Machine-learning estimates, not calculations

Q: What does surrogate r²SCAN+rVV10 give for Pm-3m ZrRu(100) on P63/mmc Hf(10-10)?
A: The separation work is 5.33 J m-2.

Q: What does surrogate r²SCAN+rVV10 give for a film of Im-3m Mo(110) on Ibam V6Si5(011)?
A: The separation work is 4.36 J m-2.

Task: estimate the surrogate r²SCAN+rVV10 result for a film of I41/amd Mo2N(001) on I4/mmm Sr4P2O(110) (remark: this method failed a lab check: work of separation).
Answer: separation work 0.92 J m-2

Q: What does surrogate r²SCAN+rVV10 give for Fm-3m Tl2PtCl6(111) on R-3m RbErO2(0001)?
A: The separation work is 0.51 J m-2.

Q: What does surrogate r²SCAN+rVV10 give for a film of I41/a HfGeO4(001) on P-3m1 SrZn2P2(0001)?
A: The separation work is 0.91 J m-2.

Q: What does surrogate r²SCAN+rVV10 give for a film of C2/m NbAs2(20-1) on P-4m2 InGaP2(100) [zincblende (110)] (remark: this method failed a lab check: work of separation)?
A: The separation work is 1.08 J m-2.

Task: estimate the surrogate r²SCAN+rVV10 result for a film of Cmcm ZrTe5(010) on Fm-3m Co2FeSi(111).
Answer: separation work 1.82 J m-2

Q: What does surrogate r²SCAN+rVV10 give for Sr(111)/BaO-terminated BaSnO3(001) (cubic perovskite type) (remark: this method failed a lab check: a work of adhesion's change between two substrates)?
A: The ideal work of separation (W_sep) is 0.81 J m-2.

Q: What does surrogate r²SCAN+rVV10 give for Pm-3m HoTl(100) on Fm-3m ScB12(100)?
A: The separation work is 3.79 J m-2.

Q: What does surrogate r²SCAN+rVV10 give for a film of Pm-3m ScPd3(111) on Fm-3m Pt(110)?
A: The separation work is 3.81 J m-2.

Task: estimate the surrogate r²SCAN+rVV10 result for a film of P63/mmc Ru(10-11) on R-3m RbHoSe2(0001) (remark: this method failed a lab check: work of separation).
Answer: separation work 0.46 J m-2

Task: estimate the surrogate r²SCAN+rVV10 result for a film of F-43m GaN(111)A on I-42d AgAlTe2(103).
Answer: separation work 1.81 J m-2

Task: estimate the surrogate r²SCAN+rVV10 result for Pm-3m HfRu(110) on Fm-3m TaC(100).
Answer: separation work 3.37 J m-2

Task: estimate the surrogate r²SCAN+rVV10 result for a film of Pnma Cr3C(011) on P4/mmm TiAl(001).
Answer: separation work 5.31 J m-2

Q: What does surrogate r²SCAN+rVV10 give for a film of I4/mmm WSi2(101) on P42/mnm MoO2(100)?
A: The separation work is 1.56 J m-2.

Q: What does surrogate r²SCAN+rVV10 give for Fm-3m ZrN(100) on I-42d CuInSe2(110) (remark: this method failed a lab check: work of separation)?
A: The separation work is 1.26 J m-2.